Provenance: each value below was estimated by a machine-learned model emulating the named method, and none was calculated or measured. Some random noise has been added.

The short answer is that the ML-estimated HSE06 binding energy (neutral pair from neutral constituents, energy cost of separating the pair) for the Pd–As complex (Pd(i)–As(Si)) in beta-Si3N4 is 1.4 eV.
System: a single Zr interstitial at the interface of Si (001) with an overlayer of amorphous Nb₂O₅ (remark: an idealized interface; a learned potential made the glass); functional: ML-estimated r2SCAN; interface segregation energy: -2.1 eV.
The ML-estimated HSE06 result for the pairing energy for neutral pair from neutral constituents (positive if bound) of La on Si's site next to Mg on Si's site in zinc-blende SiGe (F-43m, an ordered alloy) is 0.9 eV.
Here the segregation energy for the Ru interstitial at the Ir₂Si (Co2Si type)/Ge (110) interface (remark: an idealized interface) is given by ML-estimated r2SCAN as -3.1 eV.
Here the relaxed adhesion energy (work per area to split the interface, minimized over which surface keeps the impurity) for an interface holding B at 13.4 atoms per nm² between Tl (0001) and Mo₂C (110) (ζ-Fe2N type) (remark: not checked against measurements) is given by ML-estimated r2SCAN as about 0.8 J/m^2.
For the incremental binding energy (separate cluster and interstitial minus the combined complex, all neutral) for the defect in Ge (germanium) made by adding an extra Ti atom between lattice sites to the vacancy-dopant cluster As3V, the ML-estimated HSE06 value is 2.8 eV.
Note on the TaB₂/SiGe (110) interface with interstitial Mn (remark: an idealized interface): solute segregation energy (energy with the dopant at its preferred interface site less that with it in the semiconductor) with ML-estimated r2SCAN is -2.67 eV.
For the incremental binding energy (separate cluster and interstitial minus the combined complex, all neutral) for the In3V cluster in Si after capturing the Pd interstitial, the ML-estimated HSE06 value is 2.0 eV.
Based on ML-estimated HSE06, the binding energy (positive if they attract) (between neutral defects) for O on N's site next to Te on N's site in wurtzite AlN (P63mc) is estimated at 1.0 eV.
Question: For Zr at an interstitial site placed at the CaSi (CrB type)-on-Si (110) interface (remark: an idealized interface), what is the segregation energy (best interface site versus semiconductor bulk, negative values favour pile-up) in ML-estimated r2SCAN? Answer: about -0.8 eV.
For W (110)/TiC (001) (rock salt type) with a sheet density of 9.5e14 N atoms per cm² between film and substrate (remark: this method has passed no lab check, and failed one on pairs that react), the work of separation expected from ML-estimated r2SCAN+rVV10 is about 1.96 J/m^2.
When the Bi-on-Si substitution at the SiGe (001) face beneath a layer of TiSi (remark: an idealized interface) is treated with ML-estimated r2SCAN, the interface segregation energy (referenced to the dopant inside the semiconductor, negative if the best interface site attracts it) is -1.5 eV.
